Pnma SrCaGe(001) on I-42m Cu2CdSiTe4(001) by ML-r2SCAN+rVV10 with HSE06 band edges => valence band discontinuity ΔE_v (positive if higher in SrCaGe) 0.63 eV
LaFeO3(100)/Te(10-10) heterostructure by ML-r2SCAN+rVV10 with HSE06 band edges => valence band discontinuity ΔE_v (positive if higher in LaFeO3) -1.92 eV
InN(10-10)/Ga2AsP(112) [zincblende (110)] heterostructure, coincidence cell 2 by ML-r2SCAN+rVV10 with HSE06 band edges => valence band discontinuity ΔE_v (positive if higher in InN) -0.85 eV
cubic C(100)/CuInSe2(101) heterostructure by ML-r2SCAN+rVV10 with HSE06 band edges => valence band discontinuity ΔE_v (positive if higher in C) -0.70 eV
KF(100)/Bi2GeTe4(0001) heterostructure, coincidence cell 2 by ML-r2SCAN+rVV10 with HSE06 band edges => valence band discontinuity ΔE_v (positive if higher in KF) -2.93 eV
CuBr(100)/Cu3TaSe4(100) heterostructure by ML-r2SCAN+rVV10 with HSE06 band edges => valence band discontinuity ΔE_v (positive if higher in CuBr) 0.70 eV
InGaAs2(112) [zincblende (110)]/trigonal SiO2(10-10) heterostructure, coincidence cell 2 by ML-r2SCAN+rVV10 with HSE06 band edges => valence band discontinuity ΔE_v (positive if higher in InGaAs2) 3.71 eV
AgInSe2(110)/Rb2SnCl6(100) heterostructure by ML-r2SCAN+rVV10 with HSE06 band edges => valence band discontinuity ΔE_v (positive if higher in AgInSe2) 2.01 eV
RbO(011)/trigonal Si3N4(10-10) heterostructure by ML-r2SCAN+rVV10 with HSE06 band edges => valence band discontinuity ΔE_v (positive if higher in RbO) 0.75 eV
SrP(10-10)/Si(100) heterostructure, coincidence cell 3 by ML-r2SCAN+rVV10 with HSE06 band edges => valence band discontinuity ΔE_v (positive if higher in SrP) -0.16 eV
Bi2MgO6(110)/BaF2(110) heterostructure, coincidence cell 2 by ML-r2SCAN+rVV10 with HSE06 band edges => valence band discontinuity ΔE_v (positive if higher in Bi2MgO6) 1.37 eV
Sb2S3(100)/Li2AgSb(100) heterostructure, coincidence cell 2 by ML-r2SCAN+rVV10 with HSE06 band edges => valence band discontinuity ΔE_v (positive if higher in Sb2S3) -2.11 eV
ZrSiO4(100)/GaS(0001) heterostructure, coincidence cell 2 by ML-r2SCAN+rVV10 with HSE06 band edges => valence band discontinuity ΔE_v (positive if higher in ZrSiO4) -2.89 eV
Fm-3m CaO(100) on R-3c InF3(10-14) by ML-r2SCAN+rVV10 with HSE06 band edges => valence band discontinuity ΔE_v (positive if higher in CaO) 3.66 eV
cubic ZrO2(111)/RbHoSe2(11-20) heterostructure, coincidence cell 2 by ML-r2SCAN+rVV10 with HSE06 band edges (remark: 4f levels left out) => valence band discontinuity ΔE_v (positive if higher in ZrO2) -2.62 eV
P-4m2 HgCdTe2(100) [zincblende (110)] on Pmn21 Te2SO7(010) by ML-r2SCAN+rVV10 with HSE06 band edges => valence band discontinuity ΔE_v (positive if higher in HgCdTe2) 4.11 eV